Machine-learning estimates, not calculations

O on Si's site next to interstitial Be in diamond cubic Si (Fd-3m) was studied in estimated DFT-HSE06 (remark: shallow levels aren't counted), where its transition level above valence band (0/-1) equals 1.11 eV.
The Na-Cu pair (Na_Al–Cu_Al) in corundum (aluminum oxide) was studied in estimated DFT-HSE06 (remark: shallow levels aren't counted), where its transition level above valence band (0/-1) equals 1.36 eV.
In on Zr's site next to Sr on Zr's site in monoclinic ZrO2 (P21/c) was studied in estimated DFT-HSE06 (remark: shallow levels aren't counted), where its transition level above valence band (0/-1) equals 0.74 eV.
The S-F pair (S_C–F_C) in 4H-silicon carbide was studied in surrogate DFT-HSE06 (remark: shallow levels aren't counted), where its transition level above valence band (+1/0) equals 2.76 eV.
C on Hf's site next to interstitial Co in HfO2 (Pca21) was studied in ML-estimated DFT-HSE06 (remark: shallow levels aren't counted), where its transition level above valence band (-4/-5) equals 5.34 eV.
Na on Si's site next to interstitial H in ZrSiO4 (I41/amd) was studied in ML-estimated DFT-HSE06 (remark: shallow levels aren't counted), where its transition level above valence band (-1/-2) equals 2.16 eV.
Within ML-predicted DFT-HSE06, Ca on Al's site next to Cl on N's site in wurtzite AlN (P63mc) (remark: shallow levels aren't counted) is found to have a transition level above valence band (0/-1) of 5.29 eV.
The C-Br pair (Cᵢ–Br_C) in cubic diamond (carbon) was studied in ML-predicted DFT-HSE06 (remark: shallow levels aren't counted), where its transition level above valence band (0/-1) equals 3.94 eV.
C on Ga's site next to Ti on Ga's site in beta-Ga2O3 (C2/m) was studied in surrogate DFT-HSE06 (remark: shallow levels aren't counted), where its transition level above valence band (+3/+2) equals 0.1 eV.
Within ML-predicted DFT-HSE06, C on Mo's site next to Nb on Mo's site in 2H-MoS2 (P63/mmc) (remark: shallow levels aren't counted) is found to have a transition level above valence band (-2/-3) of 1.42 eV.
K on Zn's site next to N on O's site in zincite (ZnO) was studied in ML-estimated DFT-HSE06 (remark: shallow levels aren't counted), where its transition level above valence band (+2/-1) equals 1.19 eV.
Within ML-DFT-HSE06, the Cu-Si pair (Cuᵢ–Si_Be) in alpha-beryllia (remark: shallow levels aren't counted) is found to have a transition level above valence band (-1/-3) of 8.57 eV.